Properties predicted by machine learning for materials that may not exist.

We ran ML-r2SCAN on thallium in nickel at 750 K and found that its free energy of segregation to grain boundaries is -0.97 eV.